Task: estimate the ML-r²SCAN+U result for a neutral missing O atom (Va_O) in V3Fe2ZnO11 (space group P-1, #2) (O-rich regime).
Answer: defect formation energy 3.35 eV

Task: estimate the ML-DFT-r2SCAN result for NiMg2Si (space group P6_3/mmc, #194).
Answer: energy of formation -0.31 eV/atom